Surrogate-model predictions

Formula & Functional & Remark & Ideal work of separation [J m⁻²] \\
\hline
tantalum diantimonide (001)/Ti$_3$AlN(110) & estimated r²SCAN+rVV10 & - & 3.6 \\
Zr$_5$Ge$_3$(0001)/SrSi$_6$N$_8$(010) & estimated r²SCAN+rVV10 & this method failed a lab check: work of separation & 2.1 \\
Cu$_3$Au(111)/zirconia(001) (tetragonal zirconia structure) & estimated r²SCAN+rVV10 & this method failed a lab check: a work of adhesion's change between two substrates & 0.8 \\
dicalcium stannide (001)/rhombohedral gallium oxide (01$\bar{1}$2) & estimated r²SCAN+rVV10 & - & 1.6 \\
zirconium ditelluride (0001)/LiPd(10$\bar{1}$0) & estimated r²SCAN+rVV10 & - & 1.4 \\
LiGa(110)/Ti$_5$Se$_4$(100) & estimated r²SCAN+rVV10 & - & 0.9 \\
ruthenium(0001)/TiAl-ended Ti$_3$AlC(111) (antiperovskite type) & estimated r²SCAN+rVV10 & this method has passed no lab check, and failed one on pairs that react & 5.4 \\
dimolybdenum carbide (101)/dititanium nitride (110) & estimated r²SCAN+rVV10 & - & 6.1 \\